According to ML-r2SCAN meta-GGA, Zn2Cu3Ir2Pd3Se20 (C2/m) has a plasmonic figure of merit −ε′/ε″ at 633 nm of 0.03.
According to ML-r2SCAN meta-GGA, Fr3Nb3O6(BO3)2 (P31m) has a r2SCAN E_g w/o SOC of 3.11 eV.
At the ML-r²SCAN shifted to the HSE06 gap + spin-orbit coupling level, Li3YBi2S6 (C2/m, No. 12) shows an ideal solar cell efficiency η (thickness L = 0.5 μm, direct absorption) of 13.0 %.
At the ML-r²SCAN shifted to the HSE06 gap level, LaHgF5 (P21/c, No. 14) shows a n(589 nm) of 1.65.
According to ML-PBEsol+U, CaBaRuTe6 (P312) has a maximum k_t² of 0.16 %.
At the ML-r²SCAN+rVV10 level, Mg2Ba2Te3Se (C2) shows an atomic volume of 35.2 A^3/atom.
At the ML-r2SCAN meta-GGA level, Co2Rh4GeP3 (P-4m2) shows a stiffness coefficient c66 of 92.6 GPa.
According to ML-r2SCAN meta-GGA, AcGeS (Pnma, No. 62) has a phonon cutoff frequency of 295 cm-1.
According to ML-r2SCAN meta-GGA, Sc4IrCu2Al (R-3m, No. 166) has a v_t of 2.76 km s⁻¹.
According to ML-r2SCAN meta-GGA, VRuO4 (P2/m, No. 10) has a Debye temp. of 676 K.
At the ML-r²SCAN+rVV10 level, ZnHfTiO5 (P21, No. 4) shows a calculated density of 6.61 g/cm^3.
According to ML-r2SCAN meta-GGA, Li12Sc3Al3Zn2Ga2 (I-4m2, No. 119) has a reflectance at a wavelength of 633 nm of 57.7 %.